This document contains no calculations or measurements, only machine-learned estimates of what each named method would give. Some random noise has been added.

Density functional theory with ML-estimated r2SCAN puts the segregation energy (minimum dopant energy over interface sites minus its energy within the semiconductor) for an interface between alpha-FeSi2 and Si(001) containing a single Ge atom replacing Si (remark: an idealized interface) at about 0.0 eV.
In the case of rutile TiO2 with C substituting for O sitting right next to a vacancy left by a missing O atom (remark: all defects neutral), the pairwise binding energy from ML-estimated HSE06 is 0.7 eV.
Applied to the In-on-Si substitution located at the Si(001)/Y boundary (remark: an idealized interface), ML-estimated r2SCAN gives the interface segregation energy (lowest-energy interface site minus semiconductor bulk site) as -1.8 eV.
Next is Ag(001) on Ta-ended Ta2AlC(0001) (211 MAX structure) with Al at a dose of 3.1e14 cm^-2 between them (remark: this method has passed no lab check, and failed one on pairs that react), where ML-estimated r2SCAN+rVV10 puts the relaxed adhesion energy (work per area to split the interface, minimized over which surface keeps the impurity) at 3.1 J/m2.
The ML-estimated r2SCAN data give the segregation energy per atom (most stable interface position minus a position inside the semiconductor) for the Se-on-Si substitution in the interfacial region of BaGe6 (relaxed from COD 4341768)/Si(110) (remark: an idealized interface) as -1.6 eV.
Our ML-estimated r2SCAN estimate of the segregation energy per atom (most stable interface position minus a position inside the semiconductor) for TiNi2Ga on Ge(110) with the Sb_Ge substitutional defect at the interface (remark: an idealized interface) is about -0.92 eV.
For the Bi(0001)/V-ended VB2(0001) (aluminium diboride structure) stack with N at a coverage of 2.43 ML between the layers (remark: this method has passed no lab check, and failed one on pairs that react), we find the ML-estimated r2SCAN+rVV10 relaxed work of separation to be 0.4 J/m2.
